# Estimates from a network trained on simulations for possibly hypothetical materials (not calculations)

monoclinic O15Si2Zr6 (space group Cm, #8) | ML-DFT-HSE06 | clamped-ion dielectric permittivity ε(∞): 4.43
Hf0.48Zr0.31Al0.21O0.99N0.61 glass | ML-r²SCAN with HSE06's shift (remark: a learned potential made the glass; this method failed a lab check) | predicted Tauc bandgap E_g: 3.46 eV
hexagonal Er2Li3PbPd3Y4 (space group P-6, #174) | ML-DFT-r2SCAN | enthalpy of formation: -0.58 eV/atom
AlSb/GaAs1−xSbx (x = 0.375) heterostructure on a (001) InP substrate | ML-HSE06+SOC (remark: this method failed a lab check) | band offset VBM(AlSb) − VBM(GaAs0.625Sb0.375): 0.04 eV
tetragonal GeO16Rh8Sn (space group P42/m, #84) | ML-DFT-r2SCAN | direction-averaged coefficient of linear thermal expansion (CLTE) at 300 K: 4.8 10⁻⁶/K
rhombohedral zinc potassium fluoride (ZnKF6) (space group R-3, #148) | ML-DFT-r2SCAN | compression modulus: 23.3 GPa
rhombohedral Al4HgP4Se(11-20) surface (space group R3m, #160), from the bulk band edges | ML-DFT-HSE06 | IP: 5.84 eV
trigonal potassium silver fluoride (K3Ag2F9) (space group P-3m1, #164) | ML-DFT-r2SCAN | enthalpy of formation: -2.05 eV/atom
hexagonal barium lithium telluride (BaLi3Te3) (space group P63/m, #176), (21-30) surface plane | ML-DFT-r2SCAN | work function Φ: 4.62 eV
orthorhombic terbium chromium selenide (Tb3CrSe6) (space group Pnnm, #58), terbium-on-selenium antisite defect | ML-r²SCAN+rVV10 with HSE06 band edges (remark: further charges may be stable; 4f levels left out) | (0/−) defect level above the top of the valence band: 0.96 eV
cubic Ba2NiO6Te(1 1 1) surface (space group Fm-3m, #225), from the bulk band edges | ML-r²SCAN+U | IP: 4.96 eV
bilayer of GaGeSe | ML-r²SCAN+rVV10 (remark: this method failed a lab check) | work of separation W_sep: 0.251 J/m^2
Pt(001) on K-ended KMgF3(001) (cubic perovskite structure) | ML-r²SCAN+rVV10 with HSE06 band edges | barrier height Φ_Bn: 6.19 eV
RhGeTe (space group Pbca), Cl on Te's site | ML-DFT-HSE06 (remark: further charges may be stable) | (+/0) defect level above the top of the valence band: 0.58 eV
orthorhombic terbium gallium telluride (Tb2GaTe) (space group Cmcm, #63) | ML-DFT-r2SCAN | enthalpy of formation: -1.20 eV/atom
orthorhombic intermetallic YScZn (space group Pnma, #62) | ML-DFT-r2SCAN | enthalpy of formation: -0.29 eV/atom
BaAgBiSe3 (space group P21/m) | ML-r²SCAN+rVV10 | predicted bandgap energy: 1.20 eV
orthorhombic Cu3S4Sn(2 1 0) surface | ML-DFT-r2SCAN | surface energy: 0.43 J/m^2
SrSe (space group Cmcm), neutral Se vacancy, Se-rich | ML-r²SCAN+rVV10 | E_form: 5.01 eV
monoclinic O2ScSeY (space group P21/m, #11), hydrogen interstitial defect, growth conditions giving the lowest defect formation energy | ML-r²SCAN with HSE06 band edges (remark: further charges may be stable) | defect formation energy E^f for a mid-gap Fermi level: 1.67 eV
IrO2–β-Ga2O3(100) interface | ML-r²SCAN with HSE06 band edges (remark: this method failed a lab check) | barrier height Φ_Bn: 1.74 eV
hexagonal Ta5N6(0001) on rhombohedral Al2O3(01-12), coincidence cell 2 | ML-r²SCAN+rVV10 with HSE06 band edges (remark: this method failed a lab check) | barrier height Φ_Bn: 3.45 eV
BaCaLuHO3 (space group Pnma) | ML-DFT-r2SCAN | ε_s: 18.8
triclinic AuCs2F7O3Sb3 (space group P-1, #2) | ML-DFT-r2SCAN | high-frequency dielectric constant ε_∞ (r2SCAN): 2.96
Co(0001) on top of Sr-terminated orthorhombic perovskite-structured SrZrO3(010) | ML-r²SCAN+rVV10 with HSE06 band edges | barrier height Φ_Bn: 1.76 eV
monoclinic Ca2O6RhSb (space group P21/c, #14) | ML-r²SCANh | enthalpy of formation: -2.20 eV/atom
Zr2Cu3Zn4 (space group Fmmm) | ML-DFT-r2SCAN | intraband plasma energy at the r2SCAN level: 3.66 eV
monoclinic mercury nickel fluoride (HgNi2F5) (space group C2/m, #12) | ML-DFT-r2SCAN | hole effective mass: 4.0 mₑ
monoclinic magnesium cadmium oxide (Mg3CdO4) (space group Cm, #8) | ML-DFT-r2SCAN | clamped-ion dielectric permittivity ε(∞): 3.29
tetragonal TaO2(100) on top of orthorhombic ZrGeTe4(010) | ML-r²SCAN+rVV10 (remark: this method failed a lab check) | W_sep: 0.29 J/m^2
MnRuRhMg (space group F-43m), (110) surface | ML-DFT-r2SCAN | E_ads of CO (r2SCAN): -2.57 eV
B48Al40Ta12 glass | ML-DFT-r2SCAN (remark: a learned potential made the glass) | ρ: 5.68 g/cm3